Predictions of a model fitted to DFT for materials that may not exist (not first-principles results).

Crystal, Space group, Theory, Stiffness matrix element C44 [GPa]
RuPdPt2, P4/mmm, ML-r²SCAN, 114
LaMgYGe2, "I-4m2, no. 119", ML-r²SCAN, 44
La2TiFeSb2O2, "P-4m2, no. 115", ML-r²SCAN, 37
TiInCo2Ir2Zn2, "P-4m2, no. 115", ML-r²SCAN, 108
BaEu2NiO5, "Immm, no. 71", ML-r²SCAN+U, 51
TiNi15Ge4, "P4/mmm, no. 123", ML-r²SCAN, 126
ScNbS4, "Cmmm, no. 65", ML-r²SCAN, 30
Y5Pd4Ag, "P4/mmm, no. 123", ML-r²SCAN, 31
Y5IrGe4, "P4/mmm, no. 123", ML-r²SCAN, 37
Te8Ir2S, "C2/m, no. 12", ML-r²SCAN, 30
Cs2CdIBr3, "Cm, no. 8", ML-r²SCAN+rVV10, 5
Ac3YMg, "C2/m, no. 12", ML-r²SCAN, 22